Compound & Method & Remark & Result \\
\hline
GdVO4(100)/BAs(110) interface & ML-r2SCAN+rVV10 with HSE06 band edges & 4f levels left out & valence band offset ΔE_v (positive if lower in BAs) -3.81 eV \\
AlNbO4(001)/PbS(100) interface & ML-r2SCAN+rVV10 with HSE06 band edges & - & valence band offset ΔE_v (positive if lower in PbS) -3.68 eV \\
I-42m NiSi3P4(102) on P21/c La2SiO5(010) & ML-r2SCAN+rVV10 with HSE06 band edges & - & valence band offset ΔE_v (positive if lower in La2SiO5) 3.24 eV \\
CoAsS(010)/InGaO3(10-12) interface & ML-r2SCAN+rVV10 with HSE06 band edges & - & valence band offset ΔE_v (positive if lower in InGaO3) 2.32 eV \\
R-3m NaYS2(0001) on P-6m2 InSe(0001) & ML-r2SCAN+rVV10 with HSE06 band edges & - & valence band offset ΔE_v (positive if lower in InSe) 0.98 eV \\
rhombohedral Ga2O3(0001)/Ca3BN3(110) interface & ML-r2SCAN+rVV10 with HSE06 band edges & - & valence band offset ΔE_v (positive if lower in Ca3BN3) -3.85 eV \\
tetragonal HfO2(100)/OsSb2(101) interface & ML-r2SCAN+rVV10 with HSE06 band edges & - & valence band offset ΔE_v (positive if lower in OsSb2) -3.42 eV \\
KTbS2(10-14)/SnO(001) interface & ML-r2SCAN+rVV10 with HSE06 band edges & 4f levels left out & valence band offset ΔE_v (positive if lower in SnO) -1.12 eV \\